compound & space group & functional & result \\
\hline
AgBi$_2$TaTe$_2$O$_{10}$(010) slab & P$\bar{1}$ & ML-r2SCAN & ionization potential 5.31 eV \\
MnBe4 & Cm & ML-r2SCAN & modulus of rigidity (G) 126 GPa \\